Surrogate-model predictions

| Crystal | System | Functional | Remark | Ε(+2/+1) referenced to the valence band edge [eV] |
|---|---|---|---|---|
| ceria (CeO2) | nearest-neighbour pair of an interstitial Na atom and substitutional Hf on the Ce site | ML-estimated HSE06 | shallow levels aren't counted | 0.63 |